Estimates only: a machine-learned model predicted what each named method would give, and no value below is a calculation or measurement. Some random noise has been added.

For the relaxed interfacial work of separation of a layer of Sn(100) on a substrate of antifluorite-type Li2O(111) with O at a coverage of 0.58 ML sandwiched between them (remark: this method failed a lab check: a work of adhesion's change between two substrates), surrogate r2SCAN+rVV10 yields 0.9 J/m2.
Within the surrogate HSE06 approximation, the interstitial trapping energy for the dopant-decorated vacancy B2V in Ge after capturing a single Mo interstitial (remark: all defects neutral) takes the value 4.43 eV.
Note that the surrogate HSE06 pairing energy (isolated neutral defects minus neutral pair, positive if bound) for N on the Si sublattice and Ru at a site normally held by Ge on neighbouring sites in SiGe (F-43m) is about 2.00 eV.
The short answer is that the surrogate HSE06 neutral complex binding energy for a complex of Ta at an interstitial site and the Al_i defect at nearest-neighbour separation in Ge (Fd-3m) is about 1.6 eV.
Surrogate r2SCAN puts the impurity-modified work of separation for the interface between Pt(111) and SnO2(101) (rutile structure) containing O at an areal density of 3.7 nm^-2 (remark: not checked against measurements) at 0.63 J/m2.
Note that the surrogate HSE06 pairing energy (isolated neutral defects minus neutral pair, positive if bound) for an interstitial Cu atom paired with the S_F substitutional defect at nearest-neighbour distance in CaF2 (Fm-3m) is 5.83 eV.
What does surrogate r2SCAN give for the work of separation (relaxed separated slabs minus the joined interface, per unit area, with the impurity on its preferred side) of Sb(0001) on TiSi2(111) (C54 structure) with 1.43 ML of Cr trapped beneath the film (remark: not checked against measurements)? 1.62 J/m2.
In surrogate r2SCAN, the relaxed separation work (lower of the values for leaving the impurity on the film or on the substrate) associated with the Sb(0001)-on-CoSi2(111) (fluorite structure) interface carrying Zr at an areal density of 6.4 nm^-2 (remark: not checked against measurements) is 1.9 J/m².
The table lists the surrogate r2SCAN dopant segregation energy (positive if the dopant prefers the semiconductor interior to every interface site) for Al on the Si sublattice at the interface that Si(001) forms with amorphous Ta0.7La0.3O2.2 (remark: an idealized interface; a learned potential made the glass) as about -1.33 eV.
The entry for Ta on the Ge sublattice and substitutional Cd on the Si site on neighbouring sites in SiGe records the surrogate HSE06 pair binding energy (neutral charge states, negative if unbound) as 0.99 eV.
The best-site segregation energy obtained with surrogate r2SCAN for interstitial Ag sitting between the Zn film and the Si(111) surface (remark: an idealized interface) is about -1.93 eV.
The short answer is that the surrogate HSE06 association energy (energy released on pairing, with all species neutral) for the nearest-neighbour configuration of C at a site normally held by Zr and the Hf interstitial in ZrO2 is 4.2 eV.
Here the work of separation (relaxed separated slabs minus the joined interface, per unit area, with the impurity on its preferred side) for the Ni(001)/rock salt-type LiF(110) interface with F at 8.2 atoms per nm² (remark: this method failed a lab check: a work of adhesion's change between two substrates) is given by surrogate r2SCAN+rVV10 as 0.72 J/m².
For a system consisting of the Be_Si substitutional defect and the H interstitial side by side in SiGe, ordered as zinc blende (the real alloy is random), the surrogate HSE06 pair binding energy (neutral charge states, negative if unbound) is about 1.8 eV.
Within the surrogate r2SCAN+rVV10 approximation, the work of separation (relaxed, with the impurity staying on whichever surface gives the lower energy) for the interface between Ca(111) and Al-ended 211 MAX-type Ti2AlC(0001) containing an amount of F equivalent to 3/4 ML (remark: this method has passed no lab check, and failed one on pairs that react) takes the value 1.29 J/m2.
